Approximate values: calculated results with some random noise added.

The approximate r2SCAN+rVV10 with HSE06 band edges prediction for the barrier height for electrons going from the substrate to the film of the BAsO<sub>4</sub>(100) [I-4]/InGaP<sub>2</sub>(112) [P-4m2] [zincblende (110)] heterojunction is about 0.3 eV.
As for Be_Ga or Be_In at the In<sub>0.25</sub>Ga<sub>0.75</sub>As/GaAs(001) interface (1.56·10¹⁴ at./cm²), the interfacial segregation energy relative to bulk GaAs with approximate hybrid DFT (HSE06) comes out at -0.08 eV.
In this work, the acceptor ionization energy (0/-1) for the Al<sub>Si</sub>–S<sub>Si</sub> pair in diamond cubic elemental silicon (remark: at or just beyond a band edge in HSE06) at the approximate hybrid DFT (HSE06) level is 1.6 eV.
Property: substitutional impurity energy on the phosphorus site in the bulk region of In<sub>0.5</sub>Al<sub>0.5</sub>P, referenced to the principal interface site; system: S substituting for P at the In<sub>0.5</sub>Al<sub>0.5</sub>P/In<sub>0.5</sub>Ga<sub>0.5</sub>P(001) heterointerface (1.55·10¹⁴ at./cm²); approximate DFT (r2SCAN) value: 0.02 eV.
Turning to the Ga<sub>As</sub>–Li<sub>i</sub> pair in zinc-blende gallium(III) arsenide, the approximate hybrid DFT (HSE06) binding energy of the complex (Ga<sub>As</sub>[-2] + Li<sub>i</sub>[+1] ⇌ (Ga<sub>As</sub>-Li<sub>i</sub>)[-1], positive = bound) amounts to 1.19 eV.
Note that the approximate r2SCAN+rVV10 ideal work of separation for Pd(110) [Fm-3m] on AlGaAs<sub>2</sub>(100) [P-4m2] [zincblende (110)] (remark: this method failed a lab check: work of separation) is about 3.03 J/m².
The energy barrier for three-dimensional migration that approximate DFT (r2SCAN) assigns to migration of the Cu interstitial in zinc-blende cadmium(II) telluride (charge state +1) is about 0.99 eV.
In the approximate hybrid DFT (HSE06) description of the Cl<sub>O</sub>–H<sub>i</sub> pair in sapphire (aluminium oxide), the binding energy of the complex (neutral defects, positive = bound) is about 4.2 eV.
The binding energy of the complex (neutral defects, positive = bound) that approximate hybrid DFT (HSE06) assigns to N on C's site next to interstitial F in 4H-SiC (P63mc) is about 4.7 eV.
For the Schottky barrier Φ<sub>p</sub> of the LaCu<sub>2</sub>–ZnO(10-10) interface (remark: this method failed its lab check), approximate r2SCAN with HSE06 band edges yields 2.97 eV.
In the approximate DFT (r2SCAN) description of diffusion of Ti-site Ga via Ti vacancies in hcp titanium, the E<sub>a</sub> for diffusion is 3.3 eV.
The approximate r2SCAN+rVV10 ideal work of separation for TiIr<sub>3</sub>(100) [Pm-3m] on Mg<sub>3</sub>NF<sub>3</sub>(100) [Pm-3m] (remark: this method failed a lab check: work of separation) is 1.19 J/m².
Property: interfacial segregation energy relative to bulk Al<sub>0.25</sub>Ga<sub>0.75</sub>As; system: the Al<sub>0.25</sub>Ga<sub>0.75</sub>As/GaAs(001) heterojunction with an interfacial Cu interstitial (1.56·10¹⁴ at./cm²); approximate DFT (r2SCAN) value: about -0.07 eV.
